Estimates, from a fitted model

# ML-estimated Debye characteristic temperature [K]; ML-estimated thermal conductivity κ [W/(m K)]
BaPdP is 240 11.7
SmCo₆Re₆ is 330 8.5
MnAuPd4 [F-43m] is 260 45.1
AlNi₂C is 450 25.6
BeSnSb2 is 280 8.5
Ni₂CaF₆ is 440 4.36
Sm₃Cd₂₉Si₁₀Rh₄ is 230 11.9
Sm₁.₉₈La₀.₀₂Co₃Al₉ is 480 14.8
YCu₂Bi₂Cr₂O₄ is 250 4.05
AlZrCu is 380 17.3
BaAg₂GeTe₂Se₂ is 150 0.460
La₂CdPd₂ is 190 12.8
SmGeAu is 260 2.13
Tb3TiSb5 is 240 9.8
Yb₁.₈Cu₀.₂Al₁₇ is 410 29.7
Ca₂Bi₃ is 160 12.3
Br₂O is 140 1.73
TbSb₁₂Ru₄ is 260 2.24
Be0.9C0.1O is 930 12.3
As₁₂N₂₂O₉ is 310 9.0
Be₂IrO₄ is 550 13.4
Pr₆LuCu₂B₁₆ is 530 16.5
Dy₃TaGa₉GeOs is 290 12.6
Gd₃Ag₂S₁₁ is 250 1.24